VAsP2O10 (Ama2), temperature: 300 K by ML-r²SCAN => frequency at which the normalised accumulated lattice thermal conductivity reaches 50% 73.6 1/cm
Mg2SBr2 (R-3m), temperature: 300 K by ML-r2SCAN+rVV10 => frequency at which the normalised accumulated lattice thermal conductivity reaches 50% 63.0 1/cm
CaVAs2O6 (R-3), temperature: 300 K by ML-r2SCAN+U => frequency at which the normalised accumulated lattice thermal conductivity reaches 50% 57.1 1/cm
Ho2Os2O7 (I-42m), at 300 K by ML-r²SCAN => frequency at which the normalised accumulated lattice thermal conductivity reaches 50% 48.8 1/cm
PtK2Se2 (Immm), temperature: 300 K by ML-r2SCAN+rVV10 => frequency at which the normalised accumulated lattice thermal conductivity reaches 50% 45.5 1/cm
As2S3 (C2), at 300 K by ML-r2SCAN+rVV10 => frequency at which the normalised accumulated lattice thermal conductivity reaches 50% 40.1 1/cm
AgMgInTe3 (Cm), at 300 K by ML-r2SCAN+rVV10 => frequency at which the normalised accumulated lattice thermal conductivity reaches 50% 20.7 1/cm
Ge2TeS (Pmc21), temperature: 300 K by ML-r2SCAN+rVV10 => frequency at which the normalised accumulated lattice thermal conductivity reaches 50% 54.2 1/cm
ZnMnC2O6 (R-3), temperature: 300 K by ML-r2SCAN+U => frequency at which the normalised accumulated lattice thermal conductivity reaches 50% 87.7 1/cm
NbSe2Br2 (C2/m), at 300 K by ML-r2SCAN+rVV10 => frequency at which the normalised accumulated lattice thermal conductivity reaches 50% 35.6 1/cm
Ag4CdSi2S7 (Cc), at 300 K by ML-r2SCAN+rVV10 => frequency at which the normalised accumulated lattice thermal conductivity reaches 50% 21.6 1/cm
FeHf(BO3)2 (P-1), at 300 K by ML-r2SCAN+U => frequency at which the normalised accumulated lattice thermal conductivity reaches 50% 72.1 1/cm
HfSc2O5 (Cmc21), temperature: 300 K by ML-r²SCAN => frequency at which the normalised accumulated lattice thermal conductivity reaches 50% 59.8 1/cm
V2ZnNa2O7 (P42/mnm), temperature: 300 K by ML-r²SCAN => frequency at which the normalised accumulated lattice thermal conductivity reaches 50% 44.8 1/cm
CdAg2GeSe4 (I-42m), temperature: 300 K by ML-r²SCAN => frequency at which the normalised accumulated lattice thermal conductivity reaches 50% 36.1 1/cm
Ba2Sc2Se5 (C2/c), at 300 K by ML-r²SCAN => frequency at which the normalised accumulated lattice thermal conductivity reaches 50% 33.4 1/cm
Cd4ZnBe3S8 (P21/c), temperature: 300 K by ML-r²SCAN => frequency at which the normalised accumulated lattice thermal conductivity reaches 50% 31.7 1/cm
PbSnSeS (P4bm), temperature: 300 K by ML-r2SCAN+rVV10 => frequency at which the normalised accumulated lattice thermal conductivity reaches 50% 37.3 1/cm
AlGaCdS4 (P42/mmc), temperature: 300 K by ML-r²SCAN => frequency at which the normalised accumulated lattice thermal conductivity reaches 50% 38.2 1/cm
Sr2ZnSeO6 (R-3m), at 300 K by ML-r²SCAN => frequency at which the normalised accumulated lattice thermal conductivity reaches 50% 74.6 1/cm
AgF3 (silver trifluoride) (P321), temperature: 300 K by ML-r²SCAN => frequency at which the normalised accumulated lattice thermal conductivity reaches 50% 36.8 1/cm
Pt2AmLa4SBrO10 (Pm), temperature: 300 K by ML-r²SCAN => frequency at which the normalised accumulated lattice thermal conductivity reaches 50% 43.4 1/cm
Ti2Ga2O7 (C2/m), temperature: 300 K by ML-r²SCAN => frequency at which the normalised accumulated lattice thermal conductivity reaches 50% 68.1 1/cm
RaMoO4 (I41/a), at 300 K by ML-r²SCAN => frequency at which the normalised accumulated lattice thermal conductivity reaches 50% 37.9 1/cm
HfLaSbO6 (C2), temperature: 300 K by ML-r2SCAN+rVV10 => frequency at which the normalised accumulated lattice thermal conductivity reaches 50% 55.4 1/cm
ZnBe2Se3 (Pc), temperature: 300 K by ML-r2SCAN+rVV10 => frequency at which the normalised accumulated lattice thermal conductivity reaches 50% 50.2 1/cm
Ge3Sb4Se9S3 (R3c), temperature: 300 K by ML-r2SCAN+rVV10 => frequency at which the normalised accumulated lattice thermal conductivity reaches 50% 22.1 1/cm
Ti4Bi2S11 (C2/c), temperature: 300 K by ML-r²SCAN => frequency at which the normalised accumulated lattice thermal conductivity reaches 50% 39.3 1/cm
SnCa2S3F2 (Pnma), temperature: 300 K by ML-r²SCAN => frequency at which the normalised accumulated lattice thermal conductivity reaches 50% 49.7 1/cm
CoPO4 (C2/m), at 300 K by ML-r2SCAN+U => frequency at which the normalised accumulated lattice thermal conductivity reaches 50% 88.2 1/cm
GaYO2S (P4mm), temperature: 300 K by ML-r²SCAN => frequency at which the normalised accumulated lattice thermal conductivity reaches 50% 74.8 1/cm
Cr2Mn3HfLi2O12 (R3), temperature: 300 K by ML-r2SCAN+U => frequency at which the normalised accumulated lattice thermal conductivity reaches 50% 68.2 1/cm